ML-r²SCAN+U gives Ni3WO6 [No. 146] a mean electron mass of 3.8 electron masses.

ML-DFT-r2SCAN gives Ag3ZnIn2 [C2/c] a bulk modulus of 78 GPa.

an ML model of the study of adsorption in HSE06 (starting from r²SCAN's structures) predicts that a RbNi2P4(100) slab [No. 139] has an adsorption energy of H by HSE06 of -0.21 eV.

ML-DFT-r2SCAN predicts that a neutral vacant Cu site in SrCd4In2Cu2Se9S [No. 8] (Cu-rich limit) has a defect formation energy of 1.25 eV.

ML-DFT-r2SCAN predicts that ScHfRhZn [No. 99] has a bulk modulus of 126 GPa.

ML-r²SCAN with HSE06 band edges predicts that Nb on the Mo site in NdMoO4Br [No. 2] (remark: further charges may be stable; 4f levels left out) has a transition level above valence band (0/-1) of 0.82 eV.

ML-DFT-r2SCAN gives La3Mg7Al2Zn2 [No. 12] a bulk modulus of 47.6 GPa.

ML-RPBE gives the (0001) surface of DyLaZn [P-62m] an adsorption energy of CO by RPBE of -2.24 eV.

ML-DFT-r2SCAN predicts that BiCuAu2 [P3m1] has a shear modulus of 18.2 GPa.

ML-r²SCAN, with HSE06's ε∞ predicts that LaCo2Bi3O9 [No. 36] has a static permittivity of 49.8.

ML-DFT-r2SCAN predicts that a BeAu/β-Ga2O3(001) Schottky junction has an interface energy of -1.83 J/m².

ML-r²SCAN+rVV10 predicts that Im-3m W(110) on P63cm GdInO3(10-10) (remark: this method failed a lab check) has a work of separation of 2.27 J/m².

ML-DFT-r2SCAN predicts that Ca4ScAsS4 [No. 129] has an estimated band gap of 0.11 eV.

ML-DFT-r2SCAN predicts that MgTaF6 [No. 12] has a static permittivity of 5.20.

ML-r²SCANh gives Sr4Sb2O [No. 139] an electronic permittivity of 6.92.

ML-DFT-r2SCAN predicts that SiO2/HfO2 (amorphous, oxide dipole layer with Ba/Ra = 75/25) (remark: a learned potential made the glass; this method failed a lab check; the HfO2 is largely crystalline) has a threshold shift of -1.321 V.

ML-DFT-r2SCAN predicts that Sc2ZrFeC4 [No. 71] has a shear modulus of 134 GPa.

ML-DFT-r2SCAN gives a LiN3(11-20) slab [No. 166] (from the bulk band edges) an ionization potential of 5.87 eV.

ML-r²SCAN+rVV10 with HSE06 band edges predicts that a NbGa3(101) [I4/mmm]/Ge(111) [Fd-3m] Schottky contact (remark: this method failed a lab check) has an electron barrier of 0.60 eV.

ML-r²SCAN+rVV10 with HSE06 band edges gives GaAs(110) [F-43m] covered by ZnSiN2(010) [Pna2_1] a valence offset (film less substrate) of -2.00 eV.

ML-DFT-HSE06 predicts that an ordered Cs0.5KRb0.5Np2O7(0001) slab [No. 166] (from the bulk band edges) has an ionization potential of 5.01 eV.

ML-DFT-r2SCAN predicts that Sr5Ta2O10 [No. 4] has a mean lattice thermal conductivity with one isotope of each element at 300 K by the Boltzmann equation in r2SCAN of 1.39 W/(m K).

ML-r²SCAN+rVV10 gives Mg2Nb6HgTe12O6 [No. 12] a plasma frequency of 1.50 eV.

ML-DFT-r2SCAN predicts that La3HfP4 [No. 65] has a resistivity at 300 K of 27.2 μΩ cm.

ML-r²SCAN+rVV10 predicts that Sc2Cu3Au [No. 99] has a bulk modulus of 122 GPa.

ML-DFT-r2SCAN predicts that Ba16Sr2Al3Co2Rh2Au5 [No. 129] has an estimated band gap of 0.00 eV.

ML-DFT-r2SCAN gives an Ir2Si/Ga2AsP(001) Schottky junction an interface energy of 0.88 J/m².

an ML model of the study of a defect (r²SCAN, against HSE06's band edges, with one trapped carrier's self-interaction removed) predicts that Pd on the Ca site in Ca2RhNbO6 [No. 14] (remark: further charges may be stable) has a defect's formation energy in mid-gap, under the growth that favours it of 1.66 eV.

ML-r²SCAN with HSE06's shift predicts that amorphous Al46Hf43B11 oxynitride with 51% N (remark: a learned potential made the glass; this method failed a lab check) has an estimated Tauc gap of 3.74 eV.

an ML model of a dielectric-dependent hybrid + spin-orbit coupling predicts that LaScO3/LaAl0.5In0.5O3 on LaInO3(001) (remark: this method failed a lab check) has a hole barrier from the first layer into the second of -0.01 eV.

ML-DFT-HSE06 gives a vacant N site in Ba3ReN4H [No. 140] (remark: further charges may be stable) a transition level above valence band (0/-1) of 2.60 eV.

ML-r²SCAN with HSE06 band edges gives a ZrIr3/SiGe(110) Schottky junction (remark: this method failed a lab check) an electron barrier of 0.67 eV.